Values estimated by a neural network (not first-principles results):

Within ML-r²SCAN+rVV10, a-Ti0.33As0.32Se0.35 (remark: a learned potential made the glass) is found to have an average atomic coordination of 5.1. Within ML-r2SCAN, Ge4 Ir3 Y2 Zn1 (P-4m2) is found to have an estimated Eg (with SOC) of 0.00 eV.